Surrogate-model predictions

formula; theory; remark; work of separation [J m-2]
Fd-3m ScNi2(100) on P4/mmm MnGa(001); ML-estimated r2SCAN+rVV10; -; 3.67
C2/m Ni3Sn4(100) on Pnma Cr3C(011); ML-estimated r2SCAN+rVV10; -; 4.08
AuSn (0001) [P63/mmc] covered by molybdenum (111) [Im-3m]; ML-estimated r2SCAN+rVV10; -; 3.9
lithium gallate (010)–strontium (001) interface; ML-estimated r2SCAN+rVV10; this method failed a lab check: a work of adhesion's change between two substrates; 1.59
V2MoO8 (010) [Cmm2] covered by Y3Ge5 (010) [Fdd2]; ML-estimated r2SCAN+rVV10; this method failed a lab check: work of separation; 2.23
MgAu (100) [Pm-3m] covered by ditungsten carbide (010) [Pbcn]; ML-estimated r2SCAN+rVV10; -; 3.13
P-3m1 MgCl2(0001) on P212121 ZnO2H2(010); ML-estimated r2SCAN+rVV10; -; 0.22
AuSn (0001) [P63/mmc] covered by Zr3O (0001) [R-3c]; ML-estimated r2SCAN+rVV10; -; 3.39